xenotime TbPO4, Hf(Tb) center | ML-r2SCAN with HSE06 band edges (remark: further charges may be stable; 4f levels left out) | (0/−) level relative to the valence band maximum: 7.60 eV
AgVO3·H2O (space group Pnma), Rh(O) center | ML-HSE06 (remark: further charges may be stable) | (0/−) level relative to the valence band maximum: 1.97 eV
Cd2TeS (space group P-4m2), P on S's site | ML-HSE06 (remark: further charges may be stable) | (0/−) level relative to the valence band maximum: 0.30 eV
GaAl3Sb4 (space group P-43m), C on Sb's site | ML-HSE06 (remark: further charges may be stable) | (0/−) level relative to the valence band maximum: 0.05 eV
GeO2 (space group P4_2/mnm), C(O) center | ML-HSE06 (remark: further charges may be stable) | (0/−) level relative to the valence band maximum: 2.22 eV
Sr5Sb2O2 (space group Ima2), V(O) center | ML-DD-RSH-CAM (remark: further charges may be stable) | (0/−) level relative to the valence band maximum: 2.03 eV
NASICON-type NaHf2(AsO4)3, Mo(As) center | ML-r2SCAN with HSE06 band edges (remark: further charges may be stable) | (0/−) level relative to the valence band maximum: 5.00 eV
ordered In0.125Ga0.875P (space group F-43m), P(i) center | ML-r2SCAN with HSE06 band edges (remark: further charges may be stable) | (0/−) level relative to the valence band maximum: 1.21 eV